* 4H-SiC (0001)–WNi4 interface: ML-r2SCAN with HSE06 band edges (remark: this method failed a lab check) n-SBH 1.5 eV
* ZrAs on 6H-SiC(0001): ML-r2SCAN with HSE06 band edges (remark: this method failed a lab check) n-SBH 1.0 eV
* AlN (10-10)–LaGa2 interface: ML-r2SCAN with HSE06 band edges (remark: this method failed a lab check) n-SBH 2.5 eV
* N-terminated diamond (001)–Nb3In interface: ML-r2SCAN with HSE06 band edges (remark: this method failed a lab check) n-SBH 3.5 eV
* Ni3Sn4 on Cd2SeTe(110): ML-r2SCAN with HSE06 band edges (remark: this method failed a lab check) n-SBH 0.1 eV
* 6H-SiC (000-1)–NbB interface: ML-r2SCAN with HSE06 band edges (remark: this method failed a lab check) n-SBH 1.3 eV
* 6H-SiC (0001)–CaGe interface: ML-r2SCAN with HSE06 band edges (remark: this method failed a lab check) n-SBH 0.6 eV
* Ge (001)–Ti5Ge3 interface: ML-r2SCAN with HSE06 band edges (remark: this method failed a lab check) n-SBH 0.6 eV
* CdTe (110)–Cu2As interface: ML-r2SCAN with HSE06 band edges (remark: this method failed a lab check) n-SBH 0.3 eV
* 3C-SiC (001)–TiTe interface: ML-r2SCAN with HSE06 band edges (remark: this method failed a lab check) n-SBH 0.1 eV
* Fe5Si3 on 3C-SiC(001): ML-r2SCAN with HSE06 band edges (remark: this method failed a lab check) n-SBH 0.4 eV
* Si (110)–V3Ge interface: ML-r2SCAN with HSE06 band edges (remark: this method failed a lab check) n-SBH 0.4 eV
* GaN (0001)–Be4B interface: ML-r2SCAN with HSE06 band edges (remark: this method failed a lab check) n-SBH 0.3 eV
* Ge (111)–Hf2Cu interface: ML-r2SCAN with HSE06 band edges (remark: this method failed a lab check) n-SBH 0.5 eV
* NbO on ZnO(10-10): ML-r2SCAN with HSE06 band edges (remark: this method failed a lab check) n-SBH 0.0 eV
* PtSn4 on AlN(000-1): ML-r2SCAN with HSE06 band edges (remark: this method failed a lab check) n-SBH 2.9 eV
* Ge (001)–YB12 interface: ML-r2SCAN with HSE06 band edges (remark: this method failed a lab check) n-SBH 0.5 eV
* c-BN (110)–Er3Si5 interface: ML-r2SCAN with HSE06 band edges (remark: this method failed a lab check; 4f levels left out) n-SBH 2.6 eV
* diamond (110)–Al interface: ML-r2SCAN with HSE06 band edges (remark: this method failed a lab check) n-SBH 4.4 eV
* AlGaAs2 (001)–Mo3Ge interface: ML-r2SCAN with HSE06 band edges (remark: this method failed a lab check) n-SBH 0.9 eV
* F-terminated diamond (111)–ScRh interface: ML-r2SCAN with HSE06 band edges (remark: this method failed a lab check) n-SBH 0.7 eV
* Si (001)–Nb6C5 interface, with Bi segregation: ML-r2SCAN with HSE06 band edges (remark: this method failed a lab check) n-SBH 0.3 eV
* β-Ga2O3 (001)–PdSn3 interface: ML-r2SCAN with HSE06 band edges (remark: this method failed a lab check) n-SBH 1.0 eV
* 4H-SiC (000-1)–CaGe interface: ML-r2SCAN with HSE06 band edges (remark: this method failed a lab check) n-SBH 2.6 eV